Estimates, from a fitted model

For each compound: ML-estimated bandgap [eV]; ML-estimated energy of formation [eV/atom]; ML-estimated modulus of compression [GPa]
EuSO [Cmce], 1.75 -2.61 90
Lu0.28Er0.72VO4, 3.66 -3.16 140
K2GeS2O7, 5.51 -1.80 31
Bi5SrKO9, 2.80 -1.55 38
AlSe, 2.32 -0.98 30
BaGe0.89Sn0.11Se4Cu2 [P31], 1.87 -0.83 48
CrGa0.06Si1.94, 0.43 -0.28 170
Re3Nd2S9Br9, 1.47 -0.93 23
Si0.95In0.0376Al0.0024Ga0.04Te, 0.96 -0.14 31
CaGeN2 [R-3m], 3.40 -0.80 120
DyO6Sr2Ta, 4.53 -3.48 150
Zn0.02Ga0.98Sb0.99Te0.01, 0.72 -0.21 56
CaSiAs2, 1.53 -0.69 55
Cu4Hg0.96Mg0.04ZnSn2S8, 1.14 -0.49 69
AgVCs2Se4, 1.41 -0.94 17
CsNd0.85Sm0.15ZnTe3, 1.74 -1.26 20
K4MnTe4O15, 2.40 -1.60 65
Gd0.75Sm0.25FeO3, 2.09 -2.83 180
Sr0.942Ga0.039O0.1Te0.9, 2.93 -1.95 39
Cs3Bi1.03Sb0.97Br9, 2.39 -1.32 14
KSn2BiSe6, 1.26 -0.55 23
TaLaCa2O6, 4.66 -3.47 140
Cu2CdGe0.95Si0.05S4, 2.05 -0.53 79
Hg0.98Cd0.02In2Se2O2, 1.37 -1.00 58